ML estimates (not calculations):

Formula, Space group, System, Theory, Remark, Result
amorphous N33Ta33B26Zn8 at 1.950 g/cm³, -, -, ML-r²SCAN+rVV10, a learned potential made the glass, formation energy -0.63 eV/atom
Al5Te4, I4/m, "neutral Te vacancy, Te-rich", ML-r2SCAN meta-GGA, -, defect formation energy 2.44 eV
rhombohedral Na8BiSbP2Au4, R3m, -, ML-r2SCAN meta-GGA, -, energy of formation -0.48 eV/atom
amorphous Si29As11S60, -, -, an ML model of a learned potential, -, density 1.89 g/cm³
Mg(0001) contact to single-layer ZrSe2, -, -, ML-r²SCAN+rVV10, -, unrelaxed work of separation 0.76 J/m²
monoclinic PbPd2Pa2S6, C2/c, -, ML-r2SCAN meta-GGA, -, electronic permittivity by r2SCAN 10.9
Be2Ge3O8, C2/m, -, ML-r2SCAN meta-GGA, -, mean electron mass 0.39 m_e
V2Zn2Ga16Co47, Amm2, -, ML-r2SCAN meta-GGA, -, phonon-limited resistivity at 300 K 41.1 μΩ cm
junction between InxAl1−xP (x = 0.3125) and AlxGa1−xAs (x = 0.3125) (substrate: Al0.75Ga0.25P(110)), -, -, ML-HSE06+SOC, this method failed a lab check, hole barrier from the first layer into the second -0.78 eV
monoclinic RbBSe3, P21/c, fluorine atom occupying a selenium lattice site (FSe), ML-r²SCAN+rVV10 with HSE06 band edges, further charges may be stable, transition level above valence band (+1/0) 0.82 eV
bilayer MgGaSe3, -, -, ML-r²SCAN+rVV10, this method failed a lab check, work of separation 0.264 J/m²
LiLa2TcO6, P21/c, (011) surface, ML-r2SCAN meta-GGA, -, ionization energy 3.22 eV
monoclinic Sr5MnTe6, C2/c, -, ML-r²SCAN+rVV10, -, mean electron mass 0.47 m_e
Na8W2SeN4O3, Imm2, -, ML-r²SCAN+rVV10, -, bulk modulus 49.2 GPa
rhombohedral Mg2Ni(OH)6, R3, -, "ML-r²SCAN+U, with HSE06's ε∞", -, static permittivity 6.9
monoclinic AlV2TcO7, C2/c, -, ML-r²SCAN+U, -, energy of formation -2.48 eV/atom
Mg6SeS5, C2/m, Cl on S's site, ML-r²SCAN with HSE06 band edges, further charges may be stable, transition level above valence band (+1/0) 3.53 eV
"R-3m NaHoS2(0001) on F-43m GaAs(111)B, fit 2", -, -, ML-r²SCAN+rVV10 with HSE06 band edges, 4f levels left out, valence offset (film less substrate) -1.89 eV
tetragonal Ba4La10Sb3As11Au4, P4mm, -, ML-r²SCAN+rVV10, -, plasma frequency 1.68 eV
monoclinic Na2UO4, P2/m, -, ML-r²SCAN+rVV10, -, energy of formation -2.79 eV/atom
triclinic Li20Ca10SeSi8O36(O2)2, P1, (001) facet, ML-r2SCAN meta-GGA, -, surface energy 0.86 J/m2
Nb(110) coating on BP(110), -, -, ML-r²SCAN+rVV10, this method failed a lab check, work of separation 3.58 J/m²
tetragonal Ca2GeO4, I-42d, -, "ML-r²SCAN, quasi-harmonic to first order", -, mean linear thermal expansion at 300 K by r2SCAN 4.4 10⁻⁶/K
amorphous 90.5Y2O3–9.5SiO2 (mol%), -, -, ML-r²SCAN+rVV10, a learned potential made the glass, formation energy -3.77 eV/atom
junction between β-(AlxGa1−x)2O3 (x = 0.625) and β-(AlxIn1−x)2O3 (x = 0.75) (substrate: β-AlGaO3(010)), -, -, an ML model of a dielectric-dependent hybrid+SOC, this method failed a lab check, hole barrier from the first layer into the second 0.15 eV
Li10ZnP4, P-43m, C on P's site, ML-r²SCAN+rVV10 with HSE06 band edges, further charges may be stable, transition level above valence band (0/-1) 0.68 eV
tetragonal Ca4ZnCoSi4O14, P-4, -, ML-r²SCAN+U and HSE06, -, electronic permittivity 2.82
InP0.4375Sb0.5625/In0.4375Al0.5625Sb on GaSb(001), -, -, ML-HSE06+SOC, this method failed a lab check, hole barrier from the first layer into the second -0.12 eV
cubic NaBiGe2O6, Fm-3m, -, ML-r2SCAN meta-GGA, -, bulk modulus 179 GPa
orthorhombic Nb2NiSe6, Pma2, (010) facet, ML-RPBE, -, adsorption energy of CO by RPBE -0.26 eV
germanium in copper at 900 K, -, -, ML-r2SCAN meta-GGA, -, free energy of segregation to grain boundaries -0.37 eV
Na3AgTe2H5, P1, -, ML-r2SCAN meta-GGA, -, electronic permittivity by r2SCAN 4.43